Machine-learning estimates, not calculations

{"formula": "α-quartz GeO2", "case": "Br at a site normally held by O as a nearest neighbour of one Hf atom in place of a host Ge atom", "xc": "surrogate HSE06", "binding energy of the neutral pair [eV]": 0.22}